Surrogate-model predictions

CaFe2O4-type strontium indate (001)/half-Heusler lithium zinc nitride (110); ML-r²SCAN+rVV10; work of separation: 1.58 J/m²
hexagonal Mo2GaC (0001)/orthorhombic copper cadmium germanium sulfide (110); ML-r²SCAN+rVV10 (remark: this method failed a lab check: work of separation); work of separation: 2.75 J/m²
hexagonal tungsten diboride (0001)/antiperovskite Sr3BiN (100); ML-r²SCAN+rVV10 (remark: this method failed a lab check: work of separation); work of separation: 1.9 J/m²
cubic indium phosphide (111)A/rhombohedral strontium nitride iodide (0001); ML-r²SCAN+rVV10; work of separation: 0.56 J/m²
P63/mmc Lu(10-10) on P-6m2 NbN(10-10); ML-r²SCAN+rVV10; work of separation: 3.81 J/m²
C15 YPt2 (100)/A15 Nb3Au (110); ML-r²SCAN+rVV10; work of separation: 3.85 J/m²
cubic lutetium monosulfide (100)/monoclinic AlGa3N4 (010) [wurtzite (11-20)]; ML-r²SCAN+rVV10 (remark: this method failed a lab check: work of separation); work of separation: 2.25 J/m²
tetragonal Ta4N5 (100)/tin selenide (010) (Cmcm); ML-r²SCAN+rVV10 (remark: this method failed a lab check: work of separation); work of separation: 1.17 J/m²
Fd-3m YNi2(100) on P213 PtAl(110); ML-r²SCAN+rVV10; work of separation: 3.3 J/m²
fcc copper (100)/cubic TiIr3 (100); ML-r²SCAN+rVV10; work of separation: 4.02 J/m²
L10 platinum manganese (001)/tantalum nitride (10-10) (P-6m2); ML-r²SCAN+rVV10; work of separation: 3.54 J/m²
hexagonal copper(II) sulfide (0001)/orthorhombic dinickel germanide (100); ML-r²SCAN+rVV10; work of separation: 1.81 J/m²
L12 VRh3 (100)/trigonal Ti3O (0001); ML-r²SCAN+rVV10; work of separation: 6 J/m²
Fm-3m CoSi2(111) on I41/amd Mo2N(101); ML-r²SCAN+rVV10; work of separation: 4.25 J/m²
CaCu5-type ThIr5 (10-10)/WC-type zirconium monotelluride (10-11); ML-r²SCAN+rVV10; work of separation: 3.86 J/m²
orthorhombic palladium monosilicide (011)/β′-NbRu (101); ML-r²SCAN+rVV10; work of separation: 3.52 J/m²
delafossite PtCoO2 (01-12)/orthorhombic Pd3S (111); ML-r²SCAN+rVV10; work of separation: 1.97 J/m²
tetragonal molybdenum disilicide (001)/rhombohedral RbYS2 (11-20); ML-r²SCAN+rVV10 (remark: this method failed a lab check: work of separation); work of separation: 0.95 J/m²
Fd-3m LiZn(111) on I-42m Cu2ZnGeS4(001); ML-r²SCAN+rVV10 (remark: this method failed a lab check: work of separation); work of separation: 1.5 J/m²
bcc tungsten (110)/rhombohedral Al6Ge5 (10-11); ML-r²SCAN+rVV10 (remark: this method failed a lab check: work of separation); work of separation: 3.35 J/m²
cubic ruthenium aluminide (100)/orthorhombic Ru2Si (010); ML-r²SCAN+rVV10; work of separation: 5.23 J/m²
rhombohedral HgIn (01-12)/tetragonal actinium oxychloride (001); ML-r²SCAN+rVV10 (remark: this method failed a lab check: work of separation); work of separation: 0.32 J/m²
indium oxide (01−12) (corundum type) with a tantalum (110) overlayer; ML-r²SCAN+rVV10 (remark: this method failed a lab check: a work of adhesion's change between two substrates); work of separation: 3.67 J/m²
Pm-3m CsAu(110) on P63/mmc InGaO3(0001); ML-r²SCAN+rVV10; work of separation: 0.65 J/m²